Estimates, from a fitted model

compound | ML-estimated forbidden gap [electron volts]
Ti₃Sm₂SrO₁₀ is 3.34
CuIn₀.₈₈Ga₀.₁₂Se₂ is 1.07
BBr₂KMn₂O₃ is 4.74
Ca₃P₄Ga₂ is 1.64
rhombohedral CdSb₀.₁₅Se₃P₀.₈₅ [R3̄] is 2.14
Ca₀.₉₉In₀.₀₁O is 6.69
SnAg₂Ba₃Se₂O₁₂ is 3.07
Eu₀.₈Ba₀.₂ZrS₃ is 1.22
trigonal GeI₁.₉₈O₀.₀₂ [P3̄m1] is 2.32
CsSbW₂O₈ is 3.45
Eu₂Ge₂S₅ is 1.94
AgTi₂S₀.₇Cl₆.₃ is 1.76
NdCuMo₀.₅Te₀.₅O is 1.19
Er4Ti(SO)4 is 0.97
Yb₂Cs₂Sb₂Se₉ is 1.07
CrCoO₃ is 1.30
YCaTeO₆ is 4.30
CsYbI₂.₅₉Br₀.₄₁ is 2.46
RbYS₃Hg is 3.13
Sr2Zn0.5Cd0.5As2 is 1.23
ScGd₅Te₂O₇ is 2.05
TbZn3N3 is 1.73
K4SmPb3O9 is 2.18
Cs4Sn(BaI4)3 is 3.12